According to ML-DFT (r2SCAN), TiCo4Tl (F-43m, no. 216) has an unscreened Drude plasma frequency ħω_p of 3.56 eV.
According to ML-DFT (r2SCAN), Hf5MoSb2 (P-4m2, no. 115) has an unscreened Drude plasma frequency ħω_p of 3.03 eV.
According to ML-DFT (r2SCAN), MnNi2Zn (I-4m2, no. 119) has an unscreened Drude plasma frequency ħω_p of 5.26 eV.
According to ML-DFT (r2SCAN), YPd2Al5 (Immm, no. 71) has an unscreened Drude plasma frequency ħω_p of 5.21 eV.
According to ML-DFT (r2SCAN), Mg3Ir2Al2 (R-3m, no. 166) has an unscreened Drude plasma frequency ħω_p of 5.21 eV.
At the ML-r2SCAN+rVV10 level, Sr4SbPt3Rh4 (P213, no. 198) shows an unscreened Drude plasma frequency ħω_p of 2.21 eV.
At the ML-DFT (r2SCAN) level, Tm2Al7Si3Ge4 (C2, no. 5) shows an unscreened Drude plasma frequency ħω_p of 3.48 eV.
According to ML-DFT (r2SCAN), Hf2Cu2Y (P4/mbm) has an unscreened Drude plasma frequency ħω_p of 2.74 eV.
At the ML-r2SCAN+rVV10 level, LaScSb2 (P4/mmm, no. 123) shows an unscreened Drude plasma frequency ħω_p of 2.18 eV.
At the ML-DFT (r2SCAN) level, Cu2Au3Zn3 (P-62m) shows an unscreened Drude plasma frequency ħω_p of 7.01 eV.
According to ML-DFT (r2SCAN), CaHfZn (I4/mmm, no. 139) has an unscreened Drude plasma frequency ħω_p of 3.33 eV.
At the ML-r2SCAN+rVV10 level, Mn5Fe5Bi5Cl2F2 (R3m, no. 160) shows an unscreened Drude plasma frequency ħω_p of 1.83 eV.